MgMnV(PO4)2F2 (P-1, #2) (for T = 300 K) was studied in ML-r2SCAN+U, where its median τ_ph (heat carriers) equals 4.5 ps.

Within ML-r2SCAN+rVV10 shifted to the HSE06 gap, LiIBr4 (I4/mcm, #140) is found to have a static refractive index n(0) of 2.39.

Sc9Zn5Cu6Rh20 (R3m, #160) was studied in ML-r2SCAN, where its E_coh per atom equals 5.00 eV per atom.

Within ML-r2SCAN with HSE06 band edges, Mg3La deposited on GaN(10-10) (remark: this method failed a lab check) is found to have an E_F − E_v at the interface of 2.35 eV.